Q: What does ML-r2SCAN and HSE06 give for monoclinic NaY2OsO6 (sodium yttrium osmium oxide) [P21/c, No. 14]?
A: The electronic permittivity is 4.29.

Task: estimate the ML-r2SCAN meta-GGA result for trigonal Zr4Fe6AlSi (zirconium iron aluminum silicide) [P-3m1, No. 164].
Answer: shear modulus 89 GPa

Task: estimate the ML-r2SCAN meta-GGA result for the (100) face of monoclinic Li2Al4TaVN8 [P21, No. 4].
Answer: surface energy 1.80 J/m²

Task: estimate the ML-r2SCAN with HSE06 band edges result for Hf on Cl's site in C4O2SCl4 [C2/c] (remark: further charges may be stable).
Answer: transition level above valence band (0/-1) 2.74 eV

Q: What does ML-r2SCAN+rVV10 give for monoclinic Rb2CeSnTe4 (rubidium cerium tin telluride) [P2/m, No. 10]?
A: The plasma frequency is 1.06 eV.

Q: What does ML-r2SCAN+U give for triclinic NiGa(BO3)2 [P-1, No. 2]?
A: The bulk modulus is 193 GPa.

Q: What does an ML model of a dielectric-dependent hybrid + SOC give for the β-Ga2O3/β-Al1.25In0.5Ga0.25O3 interface (substrate: β-In0.25Ga1.75O3(−201)) (remark: this method failed a lab check)?
A: The electron barrier from the first layer into the second is 0.73 eV.

Q: What does ML-r2SCAN on a learned potential's paths give for O migration by the vacancy mechanism in Sr2GeO4 [Cmce] (charge: -2, path: the easiest)?
A: The migration barrier is 0.52 eV.

Task: estimate the ML-r2SCAN meta-GGA result for Pt3Ga on InGaP2(001).
Answer: interface energy 0.17 J/m²

Task: estimate the ML-r2SCAN+rVV10 result for LaEu2Ni [Cmcm].
Answer: shear modulus 12.9 GPa

Task: estimate the ML-r2SCAN+rVV10 result for platinum(111) on top of zirconium triselenide (001) (remark: this method failed a lab check).
Answer: work of separation 1.27 J/m²

Q: What does ML-r2SCAN with HSE06 band edges give for phosphorus at the selenium position (PSe) in monoclinic Ga2Se3 (gallium selenide) [Cc, No. 9] (growth conditions giving the lowest defect formation energy) (remark: further charges may be stable)?
A: The formation energy with Fermi level in mid gap is 0.57 eV.

Q: What does ML-r2SCAN and HSE06 give for monoclinic Na3Gd(SiO3)3 [P2, No. 3]?
A: The electronic permittivity is 2.57.

Task: estimate the ML-HSE06 on a learned potential's paths result for O migration by the vacancy mechanism in Al2Tl7H7O10 [I4122] (charge: -2, path: the easiest).
Answer: migration barrier 0.60 eV

Q: What does ML-r2SCAN+rVV10 with HSE06 band edges give for a lanthanum scandate (100)/Bi2GeTe4(0001) stack?
A: The valence offset (film less substrate) is -1.87 eV.

Q: What does ML-r2SCAN+rVV10 with HSE06 band edges give for samarium at the cadmium position (SmCd) in tetragonal Cd2SeTe [P-4m2, No. 115] (growth conditions giving the lowest defect formation energy) (remark: further charges may be stable)?
A: The formation energy with Fermi level in mid gap is 0.88 eV.